Surrogate-model predictions for known or invented materials (not first-principles results)

ML-r²SCAN predicts that Sr(ONa)2 (Pnma) has a high-frequency dielectric constant ε_∞ of 3.13.

ML-HSE06 gives monoclinic Na2SrSnO4 (Pc) a high-frequency dielectric constant ε_∞ of 2.79.

ML-r²SCAN predicts that tetragonal AgInSe2 (I-42d) has a high-frequency dielectric constant ε_∞ of 8.5.

ML-HSE06 predicts that tetragonal Ba2NiN2 (I4/mmm) has a high-frequency dielectric constant ε_∞ of 5.80.

ML-r²SCAN gives trigonal Mg2InBiSe5 (P-3m1) a high-frequency dielectric constant ε_∞ of 7.86.

ML-HSE06 gives Ba3Ta2Se8 (P2) a high-frequency dielectric constant ε_∞ of 7.79.

ML-r²SCAN gives rhombohedral CdInPS (R3m) a r2SCAN-calculated ε_inf of 7.49.

ML-HSE06 predicts that BiIn2GaS6 (C2/c) has a high-frequency dielectric constant ε_∞ of 6.40.